formula; space group; case; method; remark; valence band maximum below the vacuum level [eV]
rhombohedral aluminum carbide (011̄5) surface; R3̄m, No. 166; from the bulk band edges; ML-r2SCAN meta-GGA; -; 4.27
orthorhombic zirconium tetrachloride (010) surface; Pca2₁, No. 29; from the bulk band edges; ML-HSE06 hybrid DFT; -; 8.99
orthorhombic BLaSe₃ (010) surface; Pna2₁, No. 33; from the bulk band edges; ML-HSE06 hybrid DFT; -; 6.22
LiTmSiO4; Pnma; (101) surface, from the bulk band edges; ML-HSE06 hybrid DFT; 4f levels left out; 6.86
monoclinic Au₂BaO₄ (110) surface; C2/c, No. 15; from the bulk band edges; ML-r2SCAN meta-GGA; -; 5.11
rhombohedral silver aluminum sulfide (011̄5) surface; R3̄m, No. 166; from the bulk band edges; ML-HSE06 hybrid DFT; -; 6.54
triclinic O₅PrScSi (001) surface; P1̄, No. 2; from the bulk band edges; ML-r2SCAN meta-GGA; 4f levels left out; 6.24
triclinic C₁₁H₁₈N₂Sn (111̄) surface; P1̄, No. 2; from the bulk band edges; ML-HSE06 hybrid DFT; -; 5.34
rhombohedral CaLi₄Mn₂O₁₂Si₂ (101̄1) surface; R3̄, No. 148; from the bulk band edges; ML-r2SCAN+U; -; 6.19
monoclinic Mg₂P₂Se₆ (201̄) surface; C2/m, No. 12; from the bulk band edges; ML-r2SCAN+rVV10; -; 6.06
monoclinic bismuth sulfide (001) surface; P2₁/m, No. 11; from the bulk band edges; ML-HSE06 hybrid DFT; -; 6.36
monoclinic Ba₃KO₁₆SbSn₅ (100) surface; P2₁/m, No. 11; from the bulk band edges; ML-HSE06 hybrid DFT; -; 5.40
orthorhombic GeNi₂S₄ (010) surface; Pnma, No. 62; from the bulk band edges; ML-HSE06 hybrid DFT; -; 6.58
hexagonal AgLa₂O₂P (101̄1) surface; P6₃/mmc, No. 194; from the bulk band edges; ML-r2SCAN meta-GGA; -; 2.78
monoclinic disodium cyanamide (001) surface; C2/m, No. 12; from the bulk band edges; ML-r2SCAN meta-GGA; -; 3.42
monoclinic BKO₁₄S₄ (010) surface; Cc, No. 9; from the bulk band edges; ML-r2SCAN meta-GGA; -; 9.48
Ag3InHfO5; P-3m1; (0001) surface, from the bulk band edges; ML-HSE06 hybrid DFT; -; 5.19
trigonal In₂NiTe₄ (101̄0) surface; P3̄m1, No. 164; from the bulk band edges; ML-HSE06 hybrid DFT; -; 5.15
orthorhombic tungsten trioxide (010) surface; Ama2, No. 40; from the bulk band edges; ML-HSE06 hybrid DFT; -; 9.03
Sb2SeS2; Pnma; (210) surface, from the bulk band edges; ML-r2SCAN+rVV10; -; 5.41
orthorhombic dicalcium cuprate (101) surface; Immm, No. 71; from the bulk band edges; ML-r2SCAN meta-GGA; -; 2.37
monoclinic LaO₈Rb₃V₂ (001) surface; P2₁, No. 4; from the bulk band edges; ML-HSE06 hybrid DFT; -; 6.66
tetragonal BaCl₄Pd (001) surface; I4/mcm, No. 140; from the bulk band edges; ML-HSE06 hybrid DFT; -; 7.73
Zn6SiO8; P63mc; (10-10) surface, from the bulk band edges; ML-HSE06 hybrid DFT; -; 7.46
triclinic I₁₀OsY₆ (001) surface; P1̄, No. 2; from the bulk band edges; ML-r2SCAN+rVV10; -; 4.09
TeB4S7; Pmn21; (210) surface, from the bulk band edges; ML-HSE06 hybrid DFT; -; 6.08
Mg3P2; R-3c; (0001) surface, from the bulk band edges; ML-HSE06 hybrid DFT; -; 4.48
Pt2SiS2; Pbcn; (102) surface, from the bulk band edges; ML-r2SCAN meta-GGA; -; 5.63
hexagonal H₃O₉Sb₃Sc₂ (101̄1) surface; P6₃/m, No. 176; from the bulk band edges; ML-HSE06 hybrid DFT; -; 6.87
rhombohedral Ca₂Hf₇O₁₆ (112̄3) surface; R3̄, No. 148; from the bulk band edges; ML-HSE06 hybrid DFT; -; 7.50
AgHgF3; Cmcm; (001) surface, from the bulk band edges; ML-r2SCAN+U; -; 6.77
RbYTe2; R-3m; (10-14) surface, from the bulk band edges; ML-r2SCAN+rVV10; -; 4.57